Machine-learning estimates, not calculations

ML-estimated HSE06 gives a F_i interstitial beside Cd at a Zr site in Hf0.5Zr0.5O2 in hafnia's polar orthorhombic form, with Hf and Zr in alternate (001) planes a binding energy (positive if they attract) (between neutral defects) of 0.99 eV. estimated HSE06 predicts that a nearest-neighbor pair of Ti replacing a Si atom and substitutional Cu on the Si sublattice in 4H-SiC (P63mc) has an energy released by the reaction Cu_Si(-2) + Ti_Si(0) → Cu_Si–Ti_Si(-2) of 0.21 eV. ML-predicted HSE06 gives As at a site normally held by Te as a nearest neighbour of substitutional F on the Te site in zinc-blende CdTe a E_B (neutral) of 1.8 eV. ML-predicted HSE06 gives a complex of Re on the Ga site and a vacant O site in beta-Ga2O3 (C2/m) a binding energy (positive if they attract) (Re_Ga(+2) + v_O(+2) → Re_Ga–v_O(+4)) of -1.34 eV. surrogate HSE06 gives S at a site normally held by O immediately neighbouring the C_Hf substitutional defect in monoclinic HfO2 a binding energy (attraction positive) for C_Hf(0) + S_O(+6) → C_Hf–S_O(+6) of 3.97 eV. ML-HSE06 gives Ca on the Al sublattice directly beside In on the Al sublattice in wurtzite AlN a complex binding energy for total charge -1 of -0.1 eV. ML-estimated HSE06 predicts that a complex of a boron atom occupying an aluminum site and interstitial carbon in α-Al2O3 has a binding energy of the pair in charge state -1 of 1.77 eV. ML-predicted HSE06 predicts that Zn on Mg's site next to a vacancy of Mg in MgO (Fm-3m) has a binding energy (attraction positive) for Zn_Mg(0) + v_Mg(-2) → Zn_Mg–v_Mg(-2) of 0.14 eV. ML-estimated HSE06 gives Ti on Ga's site next to Y on Ga's site in InGaZnO4 (P2/m) (an ordered alloy) an association energy for Ti_Ga(+1) + Y_Ga(0) → Ti_Ga–Y_Ga(+1) of 0.14 eV. ML-predicted HSE06 gives a boron atom occupying a silicon site beside an As_Si substitution in silicon an equilibrium binding energy at the conduction band's bottom of 0.37 eV. ML-predicted HSE06 gives the first-neighbour pair formed by one Fe atom in an interstitial position and a single S atom replacing O in cubic Sc2O3 an energy released by the reaction S_O(0) + Fe_i(+1) → S_O–Fe_i(+1) of 0.31 eV. surrogate HSE06 predicts that P substituting for Sb paired with Si on the Sb site in cubic GaSb has a defect-pair binding energy for P_Sb(0) + Si_Sb(-1) → P_Sb–Si_Sb(-1) of -0.05 eV. surrogate HSE06 gives the first-neighbour pair formed by Ti on the Ga sublattice and the Ca-on-Ga substitution in wurtzite GaN a defect-pair binding energy for Ca_Ga(-1) + Ti_Ga(+1) → Ca_Ga–Ti_Ga(0) of 0.73 eV. ML-predicted HSE06 gives the Nb_In-F_i pair in cubic In2O3 a complex binding energy with E_F at the conduction band's bottom of 1.01 eV. ML-estimated HSE06 predicts that F on O's site next to interstitial Na in monoclinic ZrO2 has a binding energy (positive if they attract) (Fermi level at the conduction band's bottom) of 0.35 eV. ML-HSE06 predicts that La occupying one Al site directly beside a single Cl interstitial in zinc-blende AlAs has a binding energy of the neutral pair of 0.37 eV. estimated HSE06 predicts that a complex of substitutional S on the N site and F occupying one N site at nearest-neighbour separation in bulk hexagonal BN has an energy released by the reaction F_N(+1) + S_N(+1) → F_N–S_N(+2) of -0.6 eV. estimated HSE06 predicts that one Ga atom in place of a host Se atom immediately neighbouring Fe at a site normally held by Zn in zinc-blende ZnSe has a binding energy (positive if they attract) (Fe_Zn(0) + Ga_Se(+3) → Fe_Zn–Ga_Se(+3)) of 0.42 eV. ML-predicted HSE06 predicts that one P atom in place of a host O atom next to a single Cu interstitial in α-quartz SiO2 has a binding energy (positive if they attract) (Fermi level at mid-gap) of 1.92 eV. estimated HSE06 predicts that the first-neighbour pair formed by one O atom in an interstitial position and an extra Fe atom between lattice sites in anatase TiO2 has a binding energy (positive if they attract) (Fermi level at the conduction band's bottom) of 0.45 eV. ML-estimated HSE06 predicts that a nearest-neighbor pair of substitutional titanium on the germanium sublattice and boron at a germanium site in rutile GeO2 has a binding energy, neutral complex from neutral partners of 0.2 eV. surrogate HSE06 gives a complex of Y at a site normally held by Zn and substitutional Y on the Zn site at nearest-neighbour separation in B4 ZnO a binding energy (Fermi level at the conduction band's bottom) of -0.44 eV. ML-predicted HSE06 gives Mn on Ga's site next to Zn on Ga's site in 3C-GaP a reaction energy gain for Mn_Ga(0) + Zn_Ga(-1) + h⁺ → Mn_Ga–Zn_Ga(0) of 0.23 eV. ML-predicted HSE06 predicts that F at a S site next to substitutional Ga on the Mo sublattice in 2H-MoS2 (P63/mmc) has a binding energy when E_F lies at mid-gap of 1.6 eV. ML-HSE06 gives a single O interstitial next to the Na-on-Si substitution in beta-Si3N4 a defect-pair binding energy for Na_Si(-2) + O_i(0) → Na_Si–O_i(-2) of 1.41 eV.